# Learned estimates of DFT results (not calculations)

We ran ML-r2SCAN+rVV10 with HSE06 band edges on a P2₁/c La₂Si₂O₇ (001)/I4/mmm Ba₂HfS₄ (001) junction and found that its VBO (film − the substrate) is -2.0 eV.
When ThTl₄Po₄ [C2/m] is calculated with ML-r2SCAN+rVV10, the E_f is -0.5 eV/atom.
When the Cu₆ZnIn (202̄1) surface [P6̄m2] is calculated with ML-RPBE, the N adsorption energy (RPBE) is 1.1 eV.
We ran ML-r2SCAN+rVV10 on a dilute solid solution of cobalt in As [R3̄m] and found that its enthalpy of solution from the pure element is 1.0 eV.
We ran ML-hybrid DFT (HSE06) on Hg2PO3F [Ibam] and found that its electronic contribution to the dielectric constant is 3.5.
When V_Sb in KNaGa₂Sb₈ [Pmn2₁] is calculated with ML-hybrid DFT (HSE06) (remark: further charges may be stable), the ε(+/0) − E_v is 0.3 eV.
We ran ML-DFT (r2SCAN) on F-terminated diamond (111) covered by ScRe₂ and found that its interface energy per unit area is -3.9 J/m2.
We ran ML-r2SCAN+rVV10 on amorphous Si84Zr16 oxide (remark: a learned potential made the glass) and found that its elastic modulus (E) is 66 GPa.